All values below are estimates from a machine-learned model of what the named method would give, not calculations or measurements. Some random noise has been added.

Entry for one Mo atom in an interstitial position added to the Sn3V complex in silicon (remark: all defects neutral): surrogate HSE06 interstitial trapping energy = 2.0 eV.
The relaxed work of separation (impurity left on the energetically preferred surface) that surrogate r2SCAN assigns to Al2O3(11-20) (corundum structure) coated with Cu(111), with 7.5 atoms of S per square nanometre at the boundary (remark: not checked against measurements) is 0.0 J/m².
[surrogate r2SCAN] The relaxed separation work (lower of the values for leaving the impurity on the film or on the substrate) for Ir(111) in contact with rock salt-type SrO(110) across an interface containing B at a coverage of 0.47 ML (remark: not checked against measurements) is about 3.32 J/m2.
When the Ni(001)/TaN(001) (rock salt structure) interface with 4.2e14 atoms/cm² of C (remark: not checked against measurements) is treated with surrogate r2SCAN, the interfacial work of separation (both surfaces relaxed, impurity retained by the one that binds it more strongly) is 3.0 J/m².
What does surrogate r2SCAN give for the best-site segregation energy (interface minus semiconductor interior) of C at an interstitial site at an interface site in the Ca/Si(001) stack (remark: an idealized interface)? about -2.8 eV.
Surrogate r2SCAN+rVV10 | PtSi(111) (MnP structure) coated with Sn(100), with H at an areal density of 2.3 nm^-2 at the boundary (remark: this method has passed no lab check, and failed one on pairs that react) | relaxed separation work (lower of the values for leaving the impurity on the film or on the substrate) | 1.5 J/m²
